Surrogate-model predictions

cubic SnF3(110)/monoclinic As2Se3(010) interface by estimated r2SCAN+rVV10 => ideal work of separation 0.22 J/m^2
H-phase Ti2AlN(0001)/hexagonal AlN(0001)A interface by estimated r2SCAN+rVV10 (remark: this method failed a lab check: work of separation) => ideal work of separation 4.96 J/m^2
face-centered cubic Pd(110)/cubic MgPd(111) interface by estimated r2SCAN+rVV10 => ideal work of separation 3.8 J/m^2
Pm-3m FeNi3(100) on P212121 ZnO2H2(101) by estimated r2SCAN+rVV10 (remark: this method failed a lab check: work of separation) => ideal work of separation 0.92 J/m^2
P-3m1 Ta2C(0001) on F-43m CdTe(111)B by estimated r2SCAN+rVV10 (remark: this method failed a lab check: work of separation) => ideal work of separation 2.54 J/m^2
body-centered cubic Li(100)/hexagonal ScB2(10-11) interface by estimated r2SCAN+rVV10 => ideal work of separation 1.86 J/m^2
Al(111) on Mo-ended Mo2B(001) (CuAl2 structure) by estimated r2SCAN+rVV10 (remark: this method has passed no lab check, and failed one on pairs that react) => ideal work of separation 4.16 J/m^2
Zr(0001)–ZnWO4(010) (wolframite structure) interface by estimated r2SCAN+rVV10 (remark: this method failed a lab check: a work of adhesion's change between two substrates) => ideal work of separation 2.98 J/m^2
orthorhombic Cu3Sn(001)/hexagonal MgB2(0001) interface by estimated r2SCAN+rVV10 => ideal work of separation 2.54 J/m^2
I4/mmm Ba2ZnN2(101) on Fm-3m MgS(100) by estimated r2SCAN+rVV10 => ideal work of separation 0.36 J/m^2
cubic HfC(100)/cubic SrMg(111) interface by estimated r2SCAN+rVV10 => ideal work of separation 1.61 J/m^2
cubic Fe(110)/rhombohedral KTbS2(10-14) interface by estimated r2SCAN+rVV10 (remark: this method failed a lab check: work of separation) => ideal work of separation 1.59 J/m^2
rhombohedral Ni3S2(10-11)/orthorhombic In4Se3(010) interface by estimated r2SCAN+rVV10 (remark: this method failed a lab check: work of separation) => ideal work of separation 0.61 J/m^2
β-Co(111)/rhombohedral ZnPdF6(12-32) interface by estimated r2SCAN+rVV10 (remark: this method failed a lab check: work of separation) => ideal work of separation 2.2 J/m^2
P63/mcm Hf5Al3N(0001) on Cmcm NiB(111) by estimated r2SCAN+rVV10 => ideal work of separation 3.75 J/m^2
cubic CsPbCl3(100)/tetragonal PrOBr(001) interface by estimated r2SCAN+rVV10 => ideal work of separation 0.31 J/m^2